These calculated values have been blurred a little, so none is exact

compound & space group & case & method & remark & result \\
\hline
alpha-Al2O3 & R-3c & Ga on Al's site next to Si on Al's site & approximate HSE06 & - & binding energy of the pair in charge state +1 -0.21 eV \\
diamond & - & one S atom in place of a host C atom adjacent to Mg occupying one C site & approximate HSE06 & - & pair binding energy (Mg_C(-1) + S_C(+2) → Mg_C–S_C(+1)) 4.14 eV \\
3C-SiC & - & first-neighbour pair formed by the O_C substitutional defect and B at a site normally held by C & approximate HSE06 & - & binding energy evaluated at the conduction band's bottom 0.51 eV \\
diamond cubic Si & - & one S atom in place of a host Si atom and an interstitial F atom side by side & approximate HSE06 & - & neutral complex dissociation energy 2.21 eV \\
HfZrO4 & Pc & N on O's site next to Y on Zr's site, an ordered alloy & approximate HSE06 & - & binding energy (positive if they attract) (N_O(+1) + Y_Zr(-1) → N_O–Y_Zr(0)) 0.54 eV \\
β-Si3N4 & - & nearest-neighbour configuration of Ge at a site normally held by Si and the P-on-Si substitution & approximate HSE06 & Ge_Si–P_Si(-5) has rearranged away from the named sites; some electrons of Ge_Si–P_Si(-5) may be the host's own; Ge_Si–P_Si(-5) may not be converged; some electrons of P_Si(-3) may be the host's own & binding energy for Ge_Si(-2) + P_Si(-3) → Ge_Si–P_Si(-5) -1.18 eV \\
monoclinic HfO2 & P21/c & nearest-neighbour pair of a single In atom replacing Hf and Sn occupying one Hf site & approximate HSE06 & - & neutral binding energy -0.45 eV \\
cubic In2O3 & - & nearest-neighbor pair of Ti substituting for In and Ga on the In site & approximate HSE06 & - & E_B (neutral) -0.25 eV \\
wurtzite BeO & - & B on Be's site next to F on O's site & approximate HSE06 & B_Be–F_O can rearrange into a lower defect & stabilization energy of the pair in B_Be(0) + F_O(+1) → B_Be–F_O(+1) 1.27 eV \\
α-quartz GeO2 & P3121 & hafnium atom occupying a germanium site paired with hafnium on the germanium site & approximate HSE06 & - & neutral-state association energy 0.19 eV \\
bulk 2H-MoS2 & - & P replacing a S atom paired with a vacancy on the Mo site & approximate HSE06 & P_S–v_Mo(0) can rearrange into a lower defect; P_S–v_Mo can rearrange into a lower defect & E_B (neutral) 1.55 eV \\
zinc-blende GaAs & F-43m & Be on Ga's site next to Be on Ga's site & approximate HSE06 & - & neutral complex dissociation energy -0.05 eV \\